Surrogate-model predictions for known or invented materials

## Pd2Cu4Pt3 (C2/m)
ML-r2SCAN results
44 component of the elastic stiffness tensor in Voigt notation: 82.1 GPa

## Al₃GaIn₂ (P6₃/mmc, no. 194)
ML-r2SCAN results
bulk modulus under hydrostatic loading: 64 GPa